Rough figures, taken from calculations and perturbed at random

cubic Sc2O3 (space group Ia-3), N on O's site next to a vacancy of Sc by approximate HSE06 -> fixed-charge binding energy (q = -3) 0.12 eV
SiGe, ordered as zinc blende (the real alloy is random), B on Si's site next to interstitial O by approximate HSE06 (remark: B_Si(-1) can rearrange into a lower defect) -> Fermi-level-dependent binding energy at the conduction band's bottom 0.17 eV
zircon, ZrSiO4, nearest-neighbour configuration of Y at a site normally held by Zr and Y on the Zr sublattice by approximate HSE06 -> energy released by the reaction Y_Zr(0) + Y_Zr(0) → Y_Zr–Y_Zr(0) 0.23 eV
zinc-blende CdTe, vacant Cd site in the first coordination shell of a single Na atom replacing Cd by approximate HSE06 -> pair binding energy for a Fermi level at mid-gap 0.22 eV